Estimates for ideal, clean interfaces

Q: What does ML-estimated r²SCAN+rVV10 give for a film of Mo5Ge3(110) [I4/mcm] on Al2TiO5(010) [Cmcm] (remark: this method failed a lab check: work of separation)?
A: The work per unit area to separate the interface into two free surfaces is 1.31 J m-2.

Q: What does ML-estimated r²SCAN+rVV10 give for Pnma NiSi(001) on Pa-3 PtAs2(110) (remark: this method failed a lab check: work of separation)?
A: The work per unit area to separate the interface into two free surfaces is 2.47 J m-2.